A machine-learned model estimated all of the following values to approximate the stated functional; they are not calculations or measurements. Some random noise has been added.

In the case of interstitial C placed at the Re-on-Si(110) interface (remark: an idealized interface), the segregation energy (final minus initial energy as the dopant leaves the semiconductor interior for the best interface site) from surrogate r2SCAN is -1.6 eV.
The entry for MgWO4(010) (wolframite structure) coated with Co(0001), with 2.9 atoms/nm² of S at the boundary (remark: not checked against measurements) records the surrogate r2SCAN separation energy per unit area (after relaxation, impurity kept on the side that minimizes the energy) as about 0.07 J/m².
The surrogate r2SCAN+rVV10 result for the relaxed separation energy per unit area of the Ba(110)/rock salt-type MgO(001) interface after the addition of 4.7e14 atoms/cm² of N (remark: this method failed a lab check: a work of adhesion's change between two substrates) is about 0.4 J/m².
For reference, the surrogate HSE06 pair binding energy for an extra Li atom between lattice sites in the first coordination shell of substitutional Se on the Ge site in germanium (remark: all defects neutral) is about 0.27 eV.
Using surrogate r2SCAN+rVV10, we find that the work of separation (relaxed, with the impurity staying on whichever surface gives the lower energy) for La2O3(0001) (A-type sesquioxide structure) covered first with 13.1 Cl atoms per square nanometre and then with Rh(001) (remark: this method failed a lab check: a work of adhesion's change between two substrates) is 1.4 J/m².
Checked the surrogate r2SCAN bulk-to-interface segregation energy for a single Fe interstitial at the junction of La2Ni3 and Si(110) (remark: an idealized interface) and got -1.77 eV.
The table lists the surrogate HSE06 pair binding strength (energy by which the neutral pair lies below its separate neutral constituents) for the 1NN complex of Re occupying one Ca site with substitutional Cl on the F site in fluorite CaF2 as about 0.0 eV.
The surrogate HSE06 prediction for the neutral-pair binding energy of the nearest-neighbour pair of the Cu_i defect and Bi occupying one O site in rutile GeO2 is 1.8 eV.
In this work, the interfacial work of separation for a film of Pt(111) on lithium metasilicate-type Li2SiO3(100) with 9.1e14 atoms/cm² of S at the interface (remark: this method failed a lab check: a work of adhesion's change between two substrates) at the surrogate r2SCAN+rVV10 level is about 0.41 J/m2.
Density functional theory with surrogate HSE06 puts the incremental interstitial binding energy for a dopant-vacancy complex of composition Be4V in silicon with interstitial Cu attached (remark: all defects neutral) at 2.20 eV.
The table lists the surrogate HSE06 pairing energy (isolated neutral defects minus neutral pair, positive if bound) for hexagonal La2O3 with a vacancy left by a missing La atom sitting right next to a single Co atom replacing La as -0.4 eV.
What does surrogate r2SCAN give for the segregation energy per dopant atom of Se on the Si sublattice at the interface that Si(111) forms with K (remark: an idealized interface)? about -3.1 eV.
